| Compound | Space group | Case | Method | Remark | (−1/0) acceptor level above the valence band [eV] |
|---|---|---|---|---|---|
| GeSe₂ | Ibam, #72 | In substitutional on Ge | ML-r²SCAN+rVV10 with HSE06 band edges | further charges may be stable | 0.61 |
| SiS2 | Ibam | B on Si's site | ML-HSE06 | further charges may be stable | 0.99 |
| TiSnO4 | Cm | Al on Sn's site | ML-HSE06 | further charges may be stable | 0.59 |
| Mg₄InPSe₄ | Pmc2₁, #26 | vacant Mg site | ML-r²SCAN+rVV10 with HSE06 band edges | further charges may be stable | 1.12 |
| WSeS | P321, #150 | F substitutional on S | ML-r²SCAN+rVV10 with HSE06 band edges | further charges may be stable | 1.33 |
| BaSe | Fm3̄m, #225 | Br substitutional on Se | ML-HSE06 | further charges may be stable | 3.24 |
| BaPdS₂ | Cmcm, #63 | N substitutional on S | ML-r²SCAN+rVV10 with HSE06 band edges | further charges may be stable | 1.24 |
| Mg3BN3 | P63/mmc | Li on Mg's site | ML-r²SCAN with HSE06 band edges | further charges may be stable | 1.13 |
| Zn₄Te₃Se | P4̄3m, #215 | Co substitutional on Zn | ML-HSE06 | further charges may be stable | 1.57 |
| Ca2TiO4 | Pnma | H on O's site | ML-r²SCAN with HSE06 band edges | further charges may be stable | 5.16 |
| Ag2Al2Se3S | C2 | S vacancy | ML-r²SCAN with HSE06 band edges | further charges may be stable | 2.26 |
| In₃AlSb₄ | P4̄3m, #215 | Sn substitutional on In | ML-HSE06 | further charges may be stable | 1.11 |
| CaPtF6 | R-3 | Co on Ca's site | ML-DD-RSH-CAM | further charges may be stable | 6.76 |
| AgHg₂AlTe₄ | I4̄2m, #121 | Li substitutional on Hg | ML-r²SCAN+rVV10 with HSE06 band edges | further charges may be stable | 0.02 |
| PtO₂ | Pnnm, #58 | Ni substitutional on Pt | ML-r²SCAN with HSE06 band edges | further charges may be stable | 0.73 |
| Li₈Nb₃PO₁₂F₄ | P1, #1 | O-on-F antisite | ML-HSE06 | further charges may be stable | 1.52 |
| KLi₄NbO₅ | P1̄, #2 | Co substitutional on Nb | ML-r²SCAN with HSE06 band edges | further charges may be stable | 2.02 |
| Mg₃In₇Ga₂As₁₁ | P3̄m1, #164 | Sn substitutional on In | ML-HSE06 | further charges may be stable | 0.71 |
| CaMg(AsO₄)F | C2/c, #15 | S substitutional on F | ML-HSE06 | further charges may be stable | 3.79 |
| Ag₆NbVTe₈ | Aem2, #39 | vacant Nb site | ML-r²SCAN+rVV10 with HSE06 band edges | further charges may be stable | 0.52 |
| Zn₂H₁₉C₁₃N₇O₉ | P1, #1 | N-on-Zn antisite | ML-HSE06 | further charges may be stable | 2.74 |
| BaS₃ | P4̄2₁m, #113 | F substitutional on S | ML-DD-RSH-CAM | further charges may be stable | 1.03 |
| Ca₂Sn₂AsP₃ | C2, #5 | vacant P site | ML-HSE06 | further charges may be stable | 0.96 |
| LiHf₂N₃ | P6₃/mmc, #194 | Li-on-N antisite | ML-HSE06 | further charges may be stable | 2.36 |
| Ga₂S₅ | Cmc2₁, #36 | vacant S site | ML-HSE06 | further charges may be stable | 1.92 |
| SnTe | Pnma, #62 | Sn-on-Te antisite | ML-r²SCAN+rVV10 with HSE06 band edges | further charges may be stable | 0.21 |
| CuIn₃P₂Te₂ | P4̄m2, #115 | C substitutional on P | ML-DD-RSH-CAM | further charges may be stable | 0.02 |
| ScInS₃ | Cmc2₁, #36 | Y substitutional on Sc | ML-HSE06 | further charges may be stable | 2.64 |
| La3Nd3Ga2Ni2Se14 | Cc | Nd on Ga's site | ML-HSE06 | further charges may be stable; 4f levels left out | 1.76 |
| Sr₂VO₃N | Pnma, #62 | P substitutional on O | ML-HSE06 | further charges may be stable | 2.03 |
| Y₂O₃ | Ia3̄, #206 | C substitutional on O | ML-HSE06 | further charges may be stable | 3.44 |
| SrCaO₂ | I4₁/amd, #141 | Co substitutional on Ca | ML-r²SCAN with HSE06 band edges | further charges may be stable | 3.70 |